At 300 K, BaNa3C2BrO6 has an ML-estimated refraction index of 1.6.

Product: NH4CuCl3
ML-estimated refractive index: 1.78

% Mg0.34Zn0.66O: ML-estimated refractive index = 1.83

In contrast, Br2F8TeCl6 has an ML-estimated refraction index of 1.78.